Output of a DFT surrogate for known or invented materials:

With ML-r²SCAN with HSE06 band edges, we obtain for a Ca vacancy in calcium telluride [P213] (in the growth limit that most favours this defect) (remark: further charges may be stable) a formation energy with Fermi level at valence band top (charge 0) of 1.86 eV.

With ML-r²SCAN with HSE06 band edges, we obtain for Si on Ga's site in Cu2Ga2SeS3 [C2] (in the growth that favours it most) (remark: further charges may be stable) a formation energy with Fermi level at valence band top (charge 0) of 1.59 eV.

Calculations on Zn-site vanadium in Cu2O14Sr9Zn4 [C2/m] (in the growth limit that most favours this defect) with ML-r²SCAN with HSE06 band edges (remark: further charges may be stable) yield a formation energy with Fermi level at valence band top (charge 0) of 3.70 eV.

Calculations on O-site Cl in gallia [C2/m] (in the growth limit that most favours this defect) with ML-r²SCAN with HSE06 band edges (remark: further charges may be stable) yield a formation energy with Fermi level at valence band top (charge 0) of 2.53 eV.

Calculations on Co on Al's site in Sr3AlAs3 [Cmce] (in the growth that favours it most) with ML-r²SCAN+rVV10 with HSE06 band edges (remark: further charges may be stable) yield a formation energy with Fermi level at valence band top (charge 0) of 0.75 eV.

With ML-r²SCAN+rVV10 with HSE06 band edges, we obtain for Se on Sn's site in SnGeSe2 [Pmc21] (in the growth that favours it most) (remark: further charges may be stable) a formation energy with Fermi level at valence band top (charge 0) of 1.62 eV.

With ML-r²SCAN with HSE06 band edges, we obtain for As-site C in As6Ca5Ga2 [Pbam] (in the growth limit that most favours this defect) (remark: further charges may be stable) a formation energy with Fermi level at valence band top (charge 0) of 3.18 eV.

With ML-r²SCAN with HSE06 band edges, we obtain for Ga vacancy in Ga4IrRuO10 [Cmcm] (in the growth that favours it most) (remark: further charges may be stable) a formation energy with Fermi level at valence band top (charge 0) of 3.40 eV.

With ML-r²SCAN+rVV10 with HSE06 band edges, we obtain for F on S's site in RbMnIn5Cu2S10 [P2] (in the growth that favours it most) (remark: further charges may be stable) a formation energy with Fermi level at valence band top (charge 0) of 1.47 eV.

With ML-r²SCAN with HSE06 band edges, we obtain for Ge on B's site in SrB2O4 [Pbcn] (in the growth that favours it most) (remark: further charges may be stable) a formation energy with Fermi level at valence band top (charge 0) of 2.49 eV.

With ML-r²SCAN with HSE06 band edges, we obtain for an O vacancy in H44C24N3O4F [P-1] (in the growth limit that most favours this defect) (remark: further charges may be stable) a formation energy with Fermi level at valence band top (charge 0) of 1.37 eV.

Calculations on a Li interstitial defect in O8Ra2Si3 [P21] (in the growth limit that most favours this defect) with ML-r²SCAN with HSE06 band edges (remark: further charges may be stable) yield a formation energy with Fermi level at valence band top (charge 0) of 2.43 eV.

Calculations on Cr on Zr's site in CaZrV2O8 [I-4m2] (in the growth that favours it most) with ML-r²SCAN with HSE06 band edges (remark: further charges may be stable) yield a formation energy with Fermi level at valence band top (charge 0) of 2.87 eV.

Calculations on Li on Ca's site in Ca2ZnSbP [P21/m] (in the growth that favours it most) with ML-r²SCAN+rVV10 with HSE06 band edges (remark: further charges may be stable) yield a formation energy with Fermi level at valence band top (charge 0) of 1.16 eV.

With ML-r²SCAN with HSE06 band edges, we obtain for Se-site Cl in Nb2Pt3Se8 [Pbam] (in the growth limit that most favours this defect) (remark: further charges may be stable) a formation energy with Fermi level at valence band top (charge 0) of 0.85 eV.

Calculations on Hg-site Gd in Ag2GeHgSSe3 [Cm] (in the growth limit that most favours this defect) with ML-r²SCAN with HSE06 band edges (remark: further charges may be stable) yield a formation energy with Fermi level at valence band top (charge 0) of 1.29 eV.